Estimates for ideal, clean interfaces

| crystal | theory | remark | work of separation [J/m²] |
|---|---|---|---|
| CuSbS2(001)/GdNbO4(010) junction | ML-r2SCAN+rVV10 | - | 0.3 |
| Pt2Ge3(001)/Cu3Sn(001) junction | ML-r2SCAN+rVV10 | - | 1.7 |
| CuZn(110) deposited on Ni2Si(100) (Co2Si type) | ML-r2SCAN+rVV10 | this method has passed no lab check, and failed one on pairs that react | 3 |
| Cmcm BaPdS2(110) on Pnma MgB4(001) | ML-r2SCAN+rVV10 | - | 0.9 |
| Rh(111) deposited on HfC(110) (rock salt type) | ML-r2SCAN+rVV10 | this method has passed no lab check, and failed one on pairs that react | 5.1 |
| Ti5Te4(110)/TbZn(100) junction | ML-r2SCAN+rVV10 | - | 1.9 |
| Ti2AlN(0001)/SrWO4(001) junction | ML-r2SCAN+rVV10 | this method failed a lab check: work of separation | 2 |
| Mg(0001)/YAg(100) junction | ML-r2SCAN+rVV10 | - | 1.8 |
| Fm-3m Yb(110) on I41/amd TiO2(101) | ML-r2SCAN+rVV10 | this method failed a lab check: work of separation | 2 |
| PtCoO2(01-12)/YAg(110) junction | ML-r2SCAN+rVV10 | - | 3.3 |
| CaZn2As2(10-11)/BaMg2As2(0001) junction | ML-r2SCAN+rVV10 | - | 0.9 |
| Gd2BiO2(001)/ScGe2(001) junction | ML-r2SCAN+rVV10 | - | 2.1 |
| P-6m2 TaN(10-10) on P-3m1 La2O3(0001) | ML-r2SCAN+rVV10 | this method failed a lab check: work of separation | 1.3 |
| Fm-3m Au(110) on I-4 Ni3P(100) | ML-r2SCAN+rVV10 | - | 2.6 |
| Mo3Ga(110)/Ru5Si3(110) junction | ML-r2SCAN+rVV10 | - | 5.4 |
| cubic SrZrO3(110)/LiI(100) junction | ML-r2SCAN+rVV10 | - | 0.6 |
| WC(10-10)/ScPd3(100) junction | ML-r2SCAN+rVV10 | - | 4.6 |
| R-3m KNdTe2(0001) on P-3m1 CaMg2Bi2(0001) | ML-r2SCAN+rVV10 | - | 0.4 |
| TbAs(100)/CaP(10-10) junction | ML-r2SCAN+rVV10 | this method failed a lab check: work of separation | 1.1 |
| ZrSi2(021)/MnPd(101) junction | ML-r2SCAN+rVV10 | - | 3.1 |
| AuSn4(010)/SnTe(100) junction | ML-r2SCAN+rVV10 | this method failed a lab check: work of separation | 0.7 |
| I41md TaP(001) on Cmcm YSi(010) | ML-r2SCAN+rVV10 | - | 2.8 |
| Y2C(10-14)/Y5Ge3(10-10) junction | ML-r2SCAN+rVV10 | - | 1.7 |
| Pa-3 PtP2(110) on C2/m Gd3BiO3(100) | ML-r2SCAN+rVV10 | - | 1.6 |